Rough figures, taken from calculations and perturbed at random

Q: What does approximate HSE06 hybrid DFT give for a vacant O site next to W at the Hf position (Va_O–W_Hf) in HfZrO4 (Pc) (ordered mixed crystal)?
A: The binding energy Eb (isolated defects minus complex) for neutral pair from neutral constituents is 0.8 eV.

Task: estimate the approximate HSE06 hybrid DFT result for Sr at the Hf position next to N at the O position (Sr_Hf–N_O) in polar orthorhombic HfO2 (Pca2_1) (remark: the host may rearrange around N_O–Sr_Hf(+3)).
Answer: trap level Et − Ev (+2/+3) 1.52 eV

Q: What does approximate r2SCAN meta-GGA give for Pd_i diffusion in bixbyite Y2O3 (Ia-3) (q=+2, unpaired electrons: 2) (remark: If the spin changes on the way, to 0 unpaired electrons, the barrier in r2SCAN could be as low as 1.27 eV; If the spin changes on the way, to 0 unpaired electrons, the barrier in HSE06 could be as low as 1.28 eV)?
A: The 3D migration barrier is 1.74 eV.

Q: What does approximate HSE06 hybrid DFT give for Cu_i diffusion in 4H-SiC (P6_3mc) (q=+1)?
A: The 3D migration barrier is 1.43 eV.

Q: What does approximate HSE06 hybrid DFT give for a vacant N site next to Ge at the Al position (Va_N–Ge_Al) in 2H-AlN?
A: The trap level Et − Ev (+1/+2) is 2.56 eV.

Task: estimate the approximate HSE06 hybrid DFT result for In on Si's site next to a vacancy of Si in diamond cubic Si (Fd-3m).
Answer: binding energy Eb (isolated defects minus complex) for neutral pair from neutral constituents 2.55 eV

Q: What does approximate HSE06 hybrid DFT give for P at the Si position next to N at the O position (P_Si–N_O) in HfSiO4 (I4_1/amd) (remark: N_O–P_Si(-4) has rearranged away from the named sites; some electrons of N_O–P_Si(-4) may be the host's own; some electrons of P_Si(-5) may be the host's own; P_Si(-5) may not be converged)?
A: The binding energy Eb (isolated defects minus complex) for Fermi level at the conduction band minimum is -1.43 eV.

Task: estimate the approximate HSE06 hybrid DFT result for Li at the Ga position next to Li at the Ga position (Li_Ga–Li_Ga) in beta-Ga2O3.
Answer: binding energy Eb (isolated defects minus complex) for Li_Ga′ + Li_Ga^{×} ⇌ (Li_Ga–Li_Ga)′ 1.64 eV

Q: What does approximate HSE06 hybrid DFT give for Sb_i diffusion in zincblende AlAs (F-43m) (q=+1)?
A: The 3D migration barrier is 0.78 eV.

Task: estimate the approximate HSE06 hybrid DFT result for Ga on Si's site in alpha-quartz SiO2 (P3221).
Answer: trap level Et − Ev (0/+1) 0.57 eV

Q: What does approximate HSE06 hybrid DFT give for H at an interstitial site next to a vacant O site (H_i–Va_O) in rutile GeO2 (P4_2/mnm) (remark: the atom fills the vacancy)?
A: The trap level Et − Ev (+1/+3) is 1.92 eV.

Q: What does approximate HSE06 hybrid DFT give for Zr on Al's site next to Zr on Al's site in α-Al2O3 (R-3c)?
A: The trap level Et − Ev (-2/-1) is 7.83 eV.